Machine-learning estimates, not calculations

| formula | functional | work of separation (WoS) [J m⁻²] |
|---|---|---|
| Cmcm ZrGe2(010) on Pm-3m VRh3(110) | ML-r2SCAN+rVV10 | 4.6 |
| orthorhombic Al2TiO5(010) grown on cubic AlAs(110) | ML-r2SCAN+rVV10 | 0.6 |